Output of a DFT surrogate:

We ran ML-DFT-r2SCAN on BiHgO$_2$Cl (C2/m) and found that its bulk modulus is 45.4 GPa.
When a neutral O-site vacancy in Sr$_3$(PO$_4$)$_2$ (P2$_1$/c) (O-rich) is calculated with ML-DFT-r2SCAN, the formation energy is 5.01 eV.
We ran ML-DFT-r2SCAN on Fe$_{43}$Co$_{35}$P$_{22}$ metallic glass (at.%) (remark: a learned potential made the glass) and found that its density is 7.50 g/cm³.
When a-Al$_{0.77}$Si$_{0.13}$Zr$_{0.1}$O$_{1.34}$N$_{0.18}$ is calculated with ML-DFT-r2SCAN (remark: a learned potential made the glass), the static dielectric constant is 9.6.
We ran ML-r²SCAN with hybrid band edges on the amorphous Zr$_{0.9}$Ti$_{0.1}$O$_{1.22}$N$_{0.52}$/GaN interface (remark: a learned potential made the glass; this method failed a lab check) and found that its electron barrier is 0.52 eV.
We ran ML-r²SCAN with HSE06 band edges on a Ba self-interstitial in BaTi$_2$O$_5$ (Pnma) (in the growth that favours it most) (remark: further charges may be stable) and found that its formation energy with Fermi level in mid gap is 2.61 eV.
When HfSnSi2O7 (C2) is calculated with ML-DFT-r2SCAN, the electronic permittivity is 3.93.
When the (110) face of orthorhombic SrCdGeSe4 (#40) is calculated with ML-r²SCAN+rVV10, the surface energy is 0.46 J/m².
We ran ML-r²SCAN+rVV10 on Sn$_5$Te$_7$ (C2/m) and found that its formation energy is -0.20 eV per atom.
When an InAlP (In fraction 0.0625)/Al$_{0.5}$Ga$_{0.5}$As$_{0.625}$P$_{0.375}$ heterostructure on a (001) GaAs substrate is calculated with ML-HSE06+SOC (remark: this method failed a lab check), the electron barrier from the first layer into the second is 0.44 eV.
When SrSnGeSeS2 (C2) is calculated with ML-r²SCANh, the static dielectric constant is 25.5.
When Cu$_3$TaSe$_4$(100)/Ta$_3$N$_5$(110) is calculated with ML-r²SCAN+rVV10 with HSE06 band edges, the valence offset (film less substrate) is 0.49 eV.